Within ML-r2SCAN+U, the lithium actinium silver oxide Li2Ac3Ag2O7 [#2] (at a temperature of 300 K) is found to have an isotopically pure lattice thermal conductivity of 2.1 W/(m K).

Within ML-r2SCAN+U, the potassium nickel platinum oxide K2NiPt3O6 [#150] (at a temperature of 300 K) is found to have an isotopically pure lattice thermal conductivity of 5 W/(m K).

Within ML-DFT (r2SCAN), Sr3Zr2O7 [Cmcm] (at 300 K) is found to have an isotopically pure lattice thermal conductivity of 2.4 W/(m K).

Within ML-r2SCAN+rVV10, Fr2NaAlP2 [Ibam] is found to have a mean lattice thermal conductivity with one isotope of each element at 300 K by the Boltzmann equation in r2SCAN of 2.0 W/(m K).